The point defect H(i) in Sr4RhTaO8 (No. 65) was studied in ML-DFT-HSE06 (remark: further charges may be stable), where its (+/0) level relative to the valence band maximum equals 2.5 eV.
Within ML-DFT-r2SCAN, Mg15ZnS16 (Cmm2) is found to have an incompressibility of 62 GPa.
Within ML-r2SCAN with hybrid band edges, the amorphous La0.7Ta0.3O1.54N0.17/1L-MoS2 interface (remark: a learned potential made the glass; this method failed a lab check) is found to have a conduction band lineup (La0.7Ta0.3O1.54N0.17 measured from MoS2) of 3.3 eV.
SrSnO3/K0.5Ag0.5TaO3 on Sr0.5Ca0.5HfO3(001) was studied in an ML model of a dielectric-dependent hybrid with spin–orbit coupling (remark: this method failed a lab check), where its conduction band lineup (K0.5Ag0.5TaO3 measured from SrSnO3) equals 0.0 eV.
Within ML-r2SCAN+U+rVV10, NiMnO3 (No. 105) is found to have a predicted bandgap energy of 1.4 eV.
Within ML-RPBE, the Zr2TaTc2C3(001) surface (No. 139) is found to have a DFT-RPBE adsorption energy E_ads of H of 0.0 eV.
DyY3Nb4O16 (No. 146) was studied in ML-DFT-r2SCAN, where its ε(0) equals 25.
Within ML-r2SCAN+rVV10 with HSE06 band edges, N on Te's site in Ba2CaTe3 (P-3m1) (remark: further charges may be stable) is found to have a (0/-) level relative to the valence band maximum of 1.0 eV.
amorphous Sb28Si72 was studied in ML-r2SCAN+D3 (remark: a learned potential made the glass), where its E_form equals -0.2 eV/atom.
amorphous 73.4SiO2-22.2Al2O3-2.5B2O3-1.9Li2O (mol%) was studied in ML-DFT-r2SCAN (remark: a learned potential made the glass), where its static relative permittivity εr equals 5.0.
Ce2TaVN6 (No. 14) was studied in ML-DFT-r2SCAN, where its enthalpy of formation equals -1.4 eV/atom.
Within ML-DFT-r2SCAN, MnFe2B2 (No. 65) is found to have an enthalpy of formation of -0.3 eV/atom.
Within ML-r2SCAN+rVV10, amorphous Na48Au30W22 oxide (remark: a learned potential made the glass) is found to have a material density of 6.1 g/cm3.
Within ML-r2SCAN+rVV10, Rb2Ba6Mg3ZnBr22 (Amm2) is found to have an enthalpy of formation of -2.1 eV/atom.
Within ML-DFT-r2SCAN, the NdSc3O6(30-1) surface (No. 11) (from the bulk band edges) (remark: 4f levels left out) is found to have an E_vac − E_VBM of 6.5 eV.
amorphous 93SiO2-4ZrO2-1CaO-2SnO2 (mol%) was studied in ML-r2SCAN+rVV10 (remark: a learned potential made the glass), where its material density equals 2.4 g/cm3.